K₂AlF₅ (potassium pentafluoroaluminate) (space group P4/mmm) by ML-DFT (r2SCAN) -> effective hole mass 6 m_0
Mo₂TlAs₃O₁₂ (space group P1̄) by ML-DFT (r2SCAN) -> effective hole mass 6 m_0
manganese vanadium oxide (Mn₄V₂O₉) (space group Cc) by ML-r²SCAN+U -> effective hole mass 7 m_0
PSN (space group Cc) by ML-DFT (r2SCAN) -> effective hole mass 1.6 m_0
rubidium silver zinc chloride (RbAgZn₂Cl₆) (space group C2/c) by ML-r²SCAN+rVV10 -> effective hole mass 4 m_0
Ag₂RaGeS₄ (space group I222) by ML-DFT (r2SCAN) -> effective hole mass 0.5 m_0
BeSi7P10 (space group Pmmn) by ML-DFT (r2SCAN) -> effective hole mass 0.6 m_0
thallium ruthenium fluoride (TlRuF₅) (space group C2/c) by ML-DFT (r2SCAN) -> effective hole mass 5 m_0
ordered Hf₀.₃₁₂₅Ti₀.₆₈₇₅O₂ (space group I4̄m2) by ML-DFT (r2SCAN) -> effective hole mass 5 m_0
TlCuMnS2 (space group I-4m2) by ML-DFT (r2SCAN) -> effective hole mass 1.5 m_0
bismuth manganese oxide (Bi₃Mn₂O₇) (space group P2₁) by ML-r²SCAN+U -> effective hole mass 5 m_0
WNiLaNaO₆ (space group P1̄) by ML-r²SCAN+U -> effective hole mass 4 m_0
CdH₂SBr₂ (space group I4̄c2) by ML-r²SCAN+rVV10 -> effective hole mass 2.3 m_0
WO₃N₂H₄ (space group P3₂21) by ML-r²SCAN+U+rVV10 -> effective hole mass 3 m_0
Ge2HgSiSe4 (space group P-421c) by ML-DFT (r2SCAN) -> effective hole mass 0.7 m_0
cesium uranium bromide (CsUBr₅) (space group C2/c) by ML-r²SCAN+U -> effective hole mass 17 m_0
potassium hafnium selenide (K₂HfSe₃) (space group C2/m) by ML-r²SCAN+rVV10 -> effective hole mass 0.9 m_0
In2NpBr6 (space group P21/c) by ML-r²SCAN+rVV10 -> effective hole mass 2.4 m_0
Cd₃AsI₃ (space group Cmc2₁) by ML-r²SCAN+rVV10 -> effective hole mass 0.9 m_0
B₁₂H₁₄CN (space group P2₁) by ML-r²SCAN+rVV10 -> effective hole mass 12 m_0
Sn₂MgRb₆S₅F₈ (space group Pmn2₁) by ML-r²SCAN+rVV10 -> effective hole mass 5 m_0
mercury gallium indium sulfide (HgGaInS₄) (space group I4̄) by ML-DFT (r2SCAN) -> effective hole mass 1.1 m_0
C8F10N2O7S (space group P-1) by ML-r²SCAN+rVV10 -> effective hole mass 15 m_0
ordered Cs₀.₆Rb₀.₄YbS₂O₈ (space group P2/c) by ML-DFT (r2SCAN) -> effective hole mass 34 m_0
ThRb₂I₅Cl (space group I4mm) by ML-r²SCAN+rVV10 -> effective hole mass 1.1 m_0
PbCs₂At₂Cl₂ (space group I4/mmm) by ML-r²SCAN+rVV10 -> effective hole mass 0.5 m_0
MgAg₂GeO₄ (space group P2/m) by ML-DFT (r2SCAN) -> effective hole mass 1.2 m_0
BiBaRbTeO₆ (space group F4̄3m) by ML-DFT (r2SCAN) -> effective hole mass 0.7 m_0
NASICON-type NaTi₂As₃O₁₂ by ML-DFT (r2SCAN) -> effective hole mass 2.2 m_0
lithium mercury chloride (LiHgCl₃) (space group P4₂/m) by ML-r²SCAN+rVV10 -> effective hole mass 3.1 m_0
KNa2PuCl6 (space group R3) by ML-r²SCAN+rVV10 -> effective hole mass 48 m_0
Cs8Ga11Cl (space group R-3c) by ML-DFT (r2SCAN) -> effective hole mass 2.9 m_0